Surrogate-model predictions

Crystal  Symmetry  Case  Theory  Remark  Result
SiO2  P3221  interstitial Br diffusion, α-quartz, charge -1  ML-estimated r2SCAN  -  migration barrier 0.26 eV
hafnon, HfSiO4  -  Lu on Si's site next to Y on Hf's site  estimated HSE06  -  binding energy (positive if they attract) (between neutral defects) 0.71 eV
La2O3  -  As_O + V_O complex carrying total charge -1, hexagonal  ML-estimated HSE06  -  kinetic barrier to long-range diffusion 2.99 eV
C  Fd-3m  Cl_i-Ni_i complex  estimated HSE06  shallow levels aren't counted  position of the +1/0 level above the VBM 2.58 eV